Approximate values from a learned model (not first-principles results):

1. Pt-terminated delafossite-type PtCoO2(0001)/Co(0001) interface: ML-r2SCAN+rVV10 (remark: this method failed a lab check) work of separation 5.71 J/m²
2. Pt(001) on Ta3N5(110) (pseudobrookite structure): ML-r2SCAN+rVV10 (remark: this method failed a lab check) work of separation 2.15 J/m²
3. rock salt-type VC(001)/Ru(0001) interface: ML-r2SCAN+rVV10 (remark: this method failed a lab check) work of separation 3.70 J/m²
4. calcium hexaboride-type YB6(111)/CuZn(110) interface: ML-r2SCAN+rVV10 (remark: this method failed a lab check) work of separation 1.73 J/m²
5. Co(0001) on SnO2-ended BaSnO3(001) (cubic perovskite structure): ML-r2SCAN+rVV10 (remark: this method failed a lab check) work of separation 1.91 J/m²
6. C40-type NbSi2(11−21)/Mo(110) interface: ML-r2SCAN+rVV10 (remark: this method failed a lab check) work of separation 4.51 J/m²
7. anti-anatase-type Mo2N(101)/Pt(111) interface: ML-r2SCAN+rVV10 (remark: this method failed a lab check) work of separation 3.79 J/m²
8. SiO2(101) (α-cristobalite type)/Bi(0001) interface: ML-r2SCAN+rVV10 (remark: this method failed a lab check) work of separation 0.19 J/m²
9. X1 oxyorthosilicate-type La2SiO5(−101)/CuAu(101) interface: ML-r2SCAN+rVV10 (remark: this method failed a lab check) work of separation 0.87 J/m²
10. AgMg(110) on BeAl2O4(101) (olivine structure): ML-r2SCAN+rVV10 (remark: this method failed a lab check) work of separation 1.34 J/m²
11. β-NaFeO2-type MgSiN2(100)/La(111) interface: ML-r2SCAN+rVV10 (remark: this method failed a lab check) work of separation 2.44 J/m²
12. rock salt-type NaF(110)/Au(111) interface: ML-r2SCAN+rVV10 (remark: this method failed a lab check) work of separation 0.51 J/m²
13. Cu(001) on YF3(010) (β-YF3 structure): ML-r2SCAN+rVV10 (remark: this method failed a lab check) work of separation 0.42 J/m²
14. Rh(111) on La2SiO5(−101) (X1 oxyorthosilicate structure): ML-r2SCAN+rVV10 (remark: this method failed a lab check) work of separation 1.24 J/m²
15. CoAl(110) on Y2SiO5(001) (X2 oxyorthosilicate structure): ML-r2SCAN+rVV10 (remark: this method failed a lab check) work of separation 1.09 J/m²
16. scheelite-type LiYF4(101)/Mo(110) interface: ML-r2SCAN+rVV10 (remark: this method failed a lab check) work of separation 0.63 J/m²
17. CuAl2-type Ta2B(101)/Pb(001) interface: ML-r2SCAN+rVV10 (remark: this method failed a lab check) work of separation 2.34 J/m²
18. Cu3Au(111) on Ti2N(111) (anti-rutile structure): ML-r2SCAN+rVV10 (remark: this method failed a lab check) work of separation 2.71 J/m²
19. Hf-terminated orthorhombic perovskite-type SrHfO3(010)/Bi(0001) interface: ML-r2SCAN+rVV10 (remark: this method failed a lab check) work of separation 0.44 J/m²
20. W(110) on WO3(−101) (monoclinic tungsten trioxide structure): ML-r2SCAN+rVV10 (remark: this method failed a lab check) work of separation 1.60 J/m²
21. fluorite-type CaF2(111)/Ru(0001) interface: ML-r2SCAN+rVV10 (remark: this method failed a lab check) work of separation 0.56 J/m²
22. zircon-type ZrSiO4(101)/Na(110) interface: ML-r2SCAN+rVV10 (remark: this method failed a lab check) work of separation 1.05 J/m²
23. N-terminated δ-MoN-type MoN(11−20)/Pt(001) interface: ML-r2SCAN+rVV10 (remark: this method failed a lab check) work of separation 2.26 J/m²
24. In(101) on PbO(001) (litharge structure): ML-r2SCAN+rVV10 (remark: this method failed a lab check) work of separation 0.37 J/m²